Estimates from a network trained on simulations.

| compound | symmetry | method | Drude plasma frequency [eV] |
|---|---|---|---|
| NaMn3V4O12 | Im-3 | ML-r2SCAN+U | 1.72 |
| Ga$_3$Rh$_2$Sc$_3$Ge | P$\bar{6}$2m | ML-r2SCAN | 3.59 |